PtN2 (Pa-3), (100) surface, from the bulk band edges
functional: ML-DFT-r2SCAN
ionization potential: 5.55 eV

ZrAl3 on Ga2AsSb(001)
functional: ML-DFT-r2SCAN
interfacial energy γ: 0.87 J/m2

tetragonal GeCd$_4$Se$_5$ (I$\bar{4}$)
functional: ML-DFT-HSE06
estimated energy band gap: 1.03 eV

FeSi on amorphous ZrO2
functional: ML-DFT-r2SCAN
remark: a learned potential made the glass
unrelaxed interfacial separation energy per unit area: 1.57 J/m2

monoclinic Ga$_8$Co$_9$Sb$_2$ (C2/m)
functional: ML-DFT-r2SCAN
plasma frequency ω$_p$: 2.83 eV

tetragonal Ga$_4$MnCdS$_8$ (P$\bar{4}$), (112)-oriented surface
functional: ML-DFT-r2SCAN
ionization potential: 6.08 eV

ScZr3Pt2Cr6 (R3m), (11-23) surface
functional: ML-DFT-r2SCAN
surface energy γ: 2.04 J/m2

monoclinic As$_5$Nb$_2$O$_{12}$ (C2/m), (10$\bar{1}$)-oriented surface, from the bulk band edges
functional: ML-DFT-HSE06
ionization potential: 4.95 eV